Estimates, from a fitted model

Table. ML-estimated bulk modulus [gigapascals].
Lu3YO: 75
Cu2VO3(PO4): 72
Eu0.98Sr0.02Pd3B0.48: 130
HoP3O9: 55
Sc3P2Se: 94
Na2Ce(VS4)2: 28.1
NH4As4O6Cl: 25.0
PbS0.8O0.2: 48.6
ZrBr3.18F0.05: 15.2
CoO3Te0.25S0.75 (Pnma): 72
Gd0.4Y0.6Pd3B0.35: 149
CuGaGd4H3O10: 122
Ce2In5 (P4/mbm): 65
Hf3GeC2: 201
Be4Ge2O7(OH)2: 78
CrP3Au: 106
CaZn3O4: 115
Ru3C: 309
Al13Li3S21: 67
CsNiNO4: 31.4
Ni3Se8: 71
NdZnO3: 155
SrTe0.95S0.05: 38.1
Nb0.44Zr0.56: 114